{"formula": "Zr0.57Ta0.36Nb0.07Ox glass", "xc": "ML-r²SCAN+rVV10", "remark": "a learned potential made the glass", "formation energy [eV atom⁻¹]": -3.4}
{"formula": "phosphorus aluminum oxynitride glass (P0.89Al0.11O1.271N0.746)", "xc": "ML-r²SCAN+rVV10", "remark": "a learned potential made the glass", "formation energy [eV atom⁻¹]": -1.8}
{"formula": "Lu–Sn–Te glass (22 at.% Lu, 10 at.% Sn and 68 at.% Te)", "xc": "ML-r²SCAN+rVV10", "remark": "a learned potential made the glass", "formation energy [eV atom⁻¹]": -0.6}
{"formula": "Ge–As–Sb–Te glass (13 at.% Ge, 24 at.% As, 11 at.% Sb and 52 at.% Te)", "xc": "ML-r²SCAN+rVV10", "remark": "a learned potential made the glass", "formation energy [eV atom⁻¹]": 0.1}
{"formula": "SiBCH glass (atomic ratio Si:B:C:H = 28:21:32:19, density 1.835 g/cm³)", "xc": "ML-r²SCAN+rVV10", "remark": "a learned potential made the glass", "formation energy [eV atom⁻¹]": 0.2}
{"formula": "Ta–B–P glass (14 at.% Ta, 36 at.% B and 50 at.% P)", "xc": "ML-DFT-r2SCAN", "remark": "a learned potential made the glass", "formation energy [eV atom⁻¹]": -0.2}
{"formula": "amorphous Si81Fe19 oxynitride with 45% N", "xc": "ML-r²SCAN+rVV10", "remark": "a learned potential made the glass", "formation energy [eV atom⁻¹]": -1.9}
{"formula": "Zn0.45Si0.22Ga0.2Sn0.13Ox glass", "xc": "ML-r²SCAN+rVV10", "remark": "a learned potential made the glass", "formation energy [eV atom⁻¹]": -2.1}
{"formula": "amorphous La58Hf42 oxide", "xc": "ML-r²SCAN+rVV10", "remark": "a learned potential made the glass", "formation energy [eV atom⁻¹]": -3.8}
{"formula": "Ag–Si–Sb–Se glass (3 at.% Ag, 11 at.% Si, 14 at.% Sb and 72 at.% Se)", "xc": "ML-r²SCAN+rVV10", "remark": "a learned potential made the glass", "formation energy [eV atom⁻¹]": -0.2}
{"formula": "zirconium tellurium germanium oxide glass (Te/(Zr+Te+Ge) = 0.11, Ge/(Zr+Te+Ge) = 0.05)", "xc": "ML-r²SCAN+rVV10", "remark": "a learned potential made the glass", "formation energy [eV atom⁻¹]": -3.3}
{"formula": "Al0.69Ta0.21Ba0.1Ox glass", "xc": "ML-r²SCAN+rVV10", "remark": "a learned potential made the glass", "formation energy [eV atom⁻¹]": -3.2}
{"formula": "Al0.47Zr0.22B0.18Si0.13Ox glass", "xc": "ML-r²SCAN+rVV10", "remark": "a learned potential made the glass", "formation energy [eV atom⁻¹]": -3.1}
{"formula": "amorphous C55Si36B9 oxide", "xc": "ML-r²SCAN+rVV10", "remark": "a learned potential made the glass", "formation energy [eV atom⁻¹]": -2.5}
{"formula": "amorphous Si76La12P12 oxide", "xc": "ML-r²SCAN+rVV10", "remark": "a learned potential made the glass", "formation energy [eV atom⁻¹]": -3.0}
{"formula": "amorphous Hf55Al30Ta15 oxide", "xc": "ML-r²SCAN+rVV10", "remark": "a learned potential made the glass", "formation energy [eV atom⁻¹]": -3.5}